ML-r²SCAN+rVV10 gives P42/mnm TaO2(100) on Pbcn MgNb2O6(100) (remark: this method failed a lab check) an ideal work of separation (W$_{sep}$) of 1.24 J m⁻². ML-r²SCAN+rVV10 gives P-3m1 MgBe2N2(10-11) on Fm-3m Au(111) (remark: this method failed a lab check) an ideal work of separation (W$_{sep}$) of 0.97 J m⁻². ML-r²SCAN+rVV10 gives P-31m BaSb2O6(11-20) on I4/mmm BaO2(001) (remark: this method failed a lab check) an ideal work of separation (W$_{sep}$) of 0.79 J m⁻². ML-r²SCAN+rVV10 predicts that P4$_{2}$/mcm NaNbF$_{6}$(102) with a F$\bar{4}$3m GaSb(110) overlayer (remark: this method failed a lab check) has an ideal work of separation (W$_{sep}$) of 0.18 J m⁻².